| crystal | space group | system | functional | remark | result |
|---|---|---|---|---|---|
| orthorhombic lanthanum platinum silicide La2Pt3Si2 | Pbam | neutral vacancy on the Si sublattice (VSi), under silicon-rich conditions | ML-r²SCAN | - | formation energy 2.15 eV |
| tetragonal RaLaCaO2(BO3) | P4bm | - | ML-r²SCAN | - | hole effective mass m_h* 1.66 m₀ |
| CsRbTc2O8 | R-3m | - | ML-r²SCAN | - | formation enthalpy -1.87 eV atom⁻¹ |
| orthorhombic cesium dihydrogen phosphate | Fdd2 | - | ML-r²SCAN | - | clamped-ion dielectric permittivity ε(∞) 2.32 |
| cubic yttrium calcium selenide Y2CaSe4 | Fd-3m | - | ML-HSE | - | estimated energy band gap 2.88 eV |
| monoclinic strontium aluminum arsenide Sr3Al2As4 | C2/c | As interstitial (As_i) | ML-HSE | further charges may be stable | charge-state transition level (+/0) referenced to the VBM 0.37 eV |
| Li(110) coating on PtCoO2(11−20) | - | - | ML-r2SCAN+rVV10 | this method failed a lab check | interface separation energy 3.25 J m-2 |
| hexagonal intermetallic La3Mg2Ag3 | P63/mcm | - | ML-r²SCAN | - | bulk modulus K 48.0 GPa |
| Fe4Cu4PdPt7 | P2/m | - | ML-r²SCAN | - | ħω_p 5.10 eV |
| trigonal KBaBe2(BO3)2F | P-31c | calculated at 300 K | ML-r²SCAN | - | k_L (no isotope scattering) 2.57 W/(m·K) |
| tetragonal YSc2GeP | P4/mmm | - | ML-r²SCAN | - | shear elastic modulus 53 GPa |
| cubic OTa3Cu4 | Pm-3m | - | ML-GGA-PBEsol | - | bulk modulus K 210 GPa |
| tetragonal molybdenum tantalum arsenide MoTaAs | P4/nmm | - | ML-GGA-PBEsol | - | bulk modulus K 162 GPa |
| cubic ordered Zr0.25Hf0.75Bi | Pm-3m | - | ML-r²SCAN | - | resistivity ρ at 300 K 36.6 μΩ cm |
| cubic C3Sb(211) surface | Pm-3n | - | ML-r2SCAN+rVV10 | - | γ_surf 0.14 J m-2 |
| a-Mg0.57Si0.43O0.97N0.306 | - | - | ML-r²SCAN | a learned potential made the glass | estimated bandgap with tail states 3.24 eV |
| SrCaZnSbP | Cmc21 | (010) surface | ML-r2SCAN+rVV10 | - | γ_surf 0.85 J m-2 |
| tetragonal intermetallic ZrNb2Al4(103) surface | I4/mmm | - | ML-r²SCAN | - | WF 3.97 eV |
| Tl3TaSe4 | I-43m | - | ML-HSE | - | clamped-ion dielectric permittivity ε(∞) 6.98 |
| amorphous 70.4HfO2-11.7Al2O3-8.9TiO2-8.9SiO2 (mol%) | - | - | ML-r2SCAN+rVV10 | a learned potential made the glass | density 7.43 g/cm3 |
| orthorhombic lithium copper neptunium sulfide LiCuNpS3 | Cmcm | - | ML-r²SCAN | - | clamped-ion dielectric permittivity ε(∞) 7.22 |
| orthorhombic cesium niobium fluoride Cs3NbF10 | Cmcm | - | ML-r²SCAN | - | formation enthalpy -2.96 eV atom⁻¹ |
| P63/mcm Ti5Si3(10-10) on P63cm YInO3(11-20) | - | - | ML-r2SCAN+rVV10 with HSE06 band edges | this method failed a lab check | electron injection barrier 0.02 eV |
| orthorhombic calcium iron lanthanum oxide CaFeLaO4 | Imma | calculated at 300 K | ML-r2SCAN+U | - | k_L (no isotope scattering) 5.0 W/(m·K) |